Calculated results with some random noise added

| compound | symmetry | system | method | remark | result |
|---|---|---|---|---|---|
| HfZrO4 | Pc | 1NN complex of Si substituting for Hf with Al on the Hf sublattice, an ordered alloy | approximate HSE06 | some electrons of Al_Hf–Si_Hf(-3) may be the host's own | transition level above valence band (-1/-3) 5.31 eV |
| Si-I | - | Au_Si-C_Si complex | approximate HSE06 | at or just beyond a band edge in HSE06 | transition level above valence band (-1/-2) 1.15 eV |
| tetragonal SrTiO3 | - | Mg_Ti-H_i pair | approximate HSE06 | sensitive to the host's soft mode; the perfect host can distort, which the reference lacks; the host may rearrange around Mg_Ti–H_i(+1) | transition level above valence band (+1/-1) 0.4 eV |
| MgO | Fm-3m | N on O's site next to a vacancy of O | approximate HSE06 | - | +2/+1 level relative to the VBM 1.66 eV |
| zinc-blende InP | F-43m | indium vacancy | approximate HSE06 | v_In(0) can rearrange into a lower defect; the host may rearrange around v_In(0); v_In can rearrange into a lower defect | 0/-1 charge-state transition energy above the VBM 0.11 eV |
| cubic Y2O3 | Ia-3 | first-neighbour pair formed by one Al atom in place of a host Y atom and a single H interstitial | approximate HSE06 | - | transition level above valence band (+2/+1) 0.79 eV |
| β-Ga2O3 | - | substitutional Zn on the Ga site next to an empty Ga lattice site | approximate HSE06 | Zn_Ga–v_Ga(+1) can rearrange into a lower defect; the host may rearrange around Zn_Ga–v_Ga(+1); Zn_Ga–v_Ga can rearrange into a lower defect | transition level above valence band (+1/0) 1.76 eV |
| wurtzite GaN | P63mc | Al_Ga-Li_Ga pair | approximate HSE06 | - | (+1/0) level measured from the valence band maximum 0.43 eV |
| zinc-blende ZnSe | F-43m | vacancy left by a missing Zn atom and the Al_Zn substitutional defect on neighbouring sites | approximate HSE06 | the host may rearrange around Al_Zn–v_Zn(+1) | ε(+1/0) − E_V 0.47 eV |
| HfO2 | Pca21 | nearest-neighbor pair of a lanthanum atom occupying a hafnium site and carbon substituting for oxygen | approximate HSE06 | - | location of ε(-1/-2) above the valence band edge 3.87 eV |
| wurtzite AlN | - | complex of a Zr atom occupying an Al site and a vacant N site | approximate HSE06 | Zr_Al–v_N(+4) may not be converged; at or just beyond a band edge in HSE06 | thermodynamic charge transition level (+4/+3) from the valence band -0.01 eV |
| hafnon (HfSiO4) | - | nearest-neighbour pair of Si on the Hf sublattice and Al occupying one Si site | approximate HSE06 | Al_Si–Si_Hf can rearrange into a lower defect | 0/-1 level relative to the VBM 1.33 eV |
| zinc-blende GaAs | - | selenium atom occupying an arsenic site next to substitutional tin on the gallium sublattice | approximate HSE06 | - | ε(+2/0) − E_V 1.34 eV |
| α-quartz SiO2 | P3221 | first-neighbour pair formed by As at a site normally held by Si and C on the O sublattice | approximate HSE06 | As_Si–C_O(-3) has rearranged away from the named sites; the host may rearrange around As_Si–C_O(-3); As_Si–C_O(-3) may not be converged; As_Si–C_O can rearrange into a lower defect | -1/-3 level relative to the VBM 6.75 eV |
| 4H-SiC | P63mc | S substituting for C | approximate HSE06 | - | energy of the +2/+1 transition above the valence band top 2.45 eV |
| α-Al2O3 | - | complex of Ca substituting for Al and a Ca atom occupying an Al site | approximate HSE06 | - | ε(-1/-2) − E_V 1.87 eV |